Surrogate-model predictions

| formula | method | remark | interfacial work of separation [J/m²] |
|---|---|---|---|
| Ir₃Si (001)/Bi₂Ru₂O₇ (100) junction | ML-r2SCAN+rVV10 | - | 2.23 |
| CuAlSe₂ (110)/CdTe (100) junction | ML-r2SCAN+rVV10 | - | 0.29 |
| Tc (0001)/Ag (100) junction | ML-r2SCAN+rVV10 | - | 2.95 |
| Al (110)/Er (101̄0) junction | ML-r2SCAN+rVV10 | - | 2.58 |
| Pm-3m HoHg(110) on P-6m2 TaN(11-20) | ML-r2SCAN+rVV10 | - | 3.43 |
| Ru (0001)/Ni₂Si (100) junction | ML-r2SCAN+rVV10 | - | 4.4 |
| P4/nmm LaOF(100) on Pca21 PtGeSe(010) | ML-r2SCAN+rVV10 | - | 0.48 |
| P4/mmm CoPt(001) on Pbcn Mo2C(101) | ML-r2SCAN+rVV10 | - | 4.44 |
| R-3m KTbS2(10-14) on Fm-3m Li2Se(110) | ML-r2SCAN+rVV10 | - | 0.55 |
| TaRu (110)/TiNb₃O₆ (101̄1) junction | ML-r2SCAN+rVV10 | this method failed a lab check: work of separation | 2.08 |
| PtCoO₂ (011̄2)/SrSn (010) junction | ML-r2SCAN+rVV10 | - | 1.48 |
| RuO₂ (100)/InGaSb₂ (001) [zincblende (100)] junction | ML-r2SCAN+rVV10 | this method failed a lab check: work of separation | 1.15 |